Properties predicted by machine learning for possibly hypothetical materials (not simulated directly):

With ML-r2SCAN+U, we obtain for SrAl(PO4)F2 (P21/c) a F_vib(200 K) of 74.5 meV/atom.
Calculations on As2PtGaO6 (P21/c) with ML-r²SCAN yield a F_vib(200 K) of 54.1 meV/atom.